These calculated values have been blurred a little, so none is exact

We ran approximate HSE06 on a vacancy of O next to interstitial H in wurtzite BeO (space group P63mc) and found that its complex binding energy (V_O•• + H_i• ⇌ (V_O–H_i)•••, positive = bound) is -1.44 eV.